# Predictions of a model fitted to DFT for known or invented materials (not first-principles results)

Ba$_{2}$TaBrO$_{7}$ (space group P2$_{1}$/c)
functional: ML-r2SCAN + spin-orbit coupling
conduction-band spin-splitting coefficient α: 0.0000 eV Å

NaSr2YS4 (space group P2/m)
functional: ML-r2SCAN + spin-orbit coupling
conduction-band spin-splitting coefficient α: 0.0000 eV Å

NaLi$_{2}$Sc$_{3}$Te$_{6}$ (space group C2/m)
functional: ML-r2SCAN + spin-orbit coupling
conduction-band spin-splitting coefficient α: 0.0000 eV Å

KCsBeBr4 (space group P21)
functional: ML-r2SCAN + spin-orbit coupling
conduction-band spin-splitting coefficient α: 0.0700 eV Å

Ba$_{2}$MnSi$_{3}$RuO$_{12}$ (space group Pna2$_{1}$)
functional: ML-r2SCAN + spin-orbit coupling
conduction-band spin-splitting coefficient α: 0.0448 eV Å

CsAg3S2 (space group P-3m1)
functional: ML-r2SCAN + spin-orbit coupling
conduction-band spin-splitting coefficient α: 0.0000 eV Å

Ca$_{3}$ZnSb$_{2}$O$_{9}$ (space group P-3m1)
functional: ML-r2SCAN + spin-orbit coupling
conduction-band spin-splitting coefficient α: 0.0000 eV Å

PbSiTeO6 (space group P-31c)
functional: ML-r2SCAN + spin-orbit coupling
conduction-band spin-splitting coefficient α: 0.0000 eV Å